Estimated by a model fitted to DFT

estimated r2SCAN+rVV10 gives orthorhombic NiSb2(110) on tetragonal ZnGeP2(110) (remark: this method failed a lab check: work of separation) a work of separation per unit area of 1.42 J/m2.
estimated r2SCAN+rVV10 predicts that orthorhombic NbB(001) on TaN(10-11) (P-6m2) has a work of separation per unit area of 4.07 J/m2.
estimated r2SCAN+rVV10 gives cubic Yb(100) on cubic FeNi3(110) a work of separation per unit area of 2.84 J/m2.
estimated r2SCAN+rVV10 predicts that cubic ZrN(100) on tetragonal Sn(110) has a work of separation per unit area of 1.41 J/m2.
estimated r2SCAN+rVV10 predicts that R-3m Ba3Nb2O8(01-12) on F-43m CdS(110) has a work of separation per unit area of 0.94 J/m2.
estimated r2SCAN+rVV10 gives cubic PaN(111) on cubic Al(111) a work of separation per unit area of 3.02 J/m2.
estimated r2SCAN+rVV10 gives tetragonal Ta2Se(001) on cubic Na3OCl(100) (remark: this method failed a lab check: work of separation) a work of separation per unit area of 0.45 J/m2.
estimated r2SCAN+rVV10 predicts that P4/mmm CoPt(001) on I4/mmm Mn2Au(001) has a work of separation per unit area of 4.38 J/m2.
estimated r2SCAN+rVV10 predicts that P4/mmm FePt(001) on P63/mmc Hf(10-10) has a work of separation per unit area of 5.25 J/m2.
estimated r2SCAN+rVV10 predicts that cubic PrHg(100) on orthorhombic V3B4(001) has a work of separation per unit area of 3.06 J/m2.
estimated r2SCAN+rVV10 gives Pm-3m FeNi3(110) on Pca21 ZrO2(100) (remark: this method failed a lab check: work of separation) a work of separation per unit area of 1.88 J/m2.
estimated r2SCAN+rVV10 predicts that Sc(0001) on Li3PO4(010) (lithiophosphate structure) (remark: this method failed a lab check: a work of adhesion's change between two substrates) has an interface separation energy of 0.9 J/m2.